These calculated values have been blurred a little, so none is exact

| Formula | Symmetry | System | Functional | Remark | Result |
|---|---|---|---|---|---|
| MgO | Fm-3m | Al_Mg-Ti_Mg pair | approximate HSE06 | - | energy gain upon Al_Mg(+1) + Ti_Mg(0) + e⁻ → Al_Mg–Ti_Mg(0) 0.22 eV |
| wurtzite ZnO | - | Ga on Zn's site next to N on O's site | approximate HSE06 | - | +1/0 level relative to the VBM 0.63 eV |
| α-Al2O3 | R-3c | vacancy left by a missing O atom paired with N occupying one O site at nearest-neighbour distance | approximate HSE06 | - | ε(+3/+2) measured down from the conduction band edge 7.09 eV |
| wurtzite GaN | P63mc | Ca_Ga-Li_Ga pair | approximate HSE06 | the host may rearrange around Ca_Ga–Li_Ga(+1); the host may rearrange around Ca_Ga–Li_Ga(0) | energy of the +1/0 transition above the valence band top -0.27 eV |
| β-Ga2O3 | - | Mg substituting for Ga next to Si on the Ga sublattice | approximate HSE06 | - | binding energy when E_F lies at mid-gap 0.56 eV |
| BN | - | Sn_B + V_B complex in the -2 charge state, zinc-blende | approximate r2SCAN | - | migration barrier (in all three dimensions) 4.04 eV |
| HfZrO4 | Pc | W on Hf's site next to interstitial O, an ordered alloy | approximate HSE06 | - | transition level below conduction band (0/-1) 1.71 eV |
| hafnon, HfSiO4 | - | Al on Si's site next to N on O's site | approximate HSE06 | Al_Si–N_O(+4) has rearranged away from the named sites; N_O(+5) may not be converged; the host may rearrange around N_O(+5) | energy lowering upon pairing, Al_Si(-1) + N_O(+5) → Al_Si–N_O(+4) 4.6 eV |
| HfO2 | Pca21 | substitutional N on the O sublattice paired with N replacing an O atom | approximate HSE06 | - | pair binding energy at total charge +2 3.41 eV |
| InGaZnO4 | P2/m | N on the O site next to a H atom at an interstitial site, an ordered alloy | approximate HSE06 | - | binding energy with pair and constituents neutral 1.51 eV |
| rutile TiO2 | - | Al-on-Ti substitution immediately neighbouring the Ga-on-Ti substitution | approximate HSE06 | sensitive to the host's soft mode; the host may rearrange around Al_Ti–Ga_Ti(+1) | +1/0 level relative to the VBM 0.55 eV |
| 4H-SiC | - | nearest-neighbour pair of N substituting for C and an extra F atom between lattice sites | approximate HSE06 | - | Fermi-level-dependent binding energy at mid-gap 1.02 eV |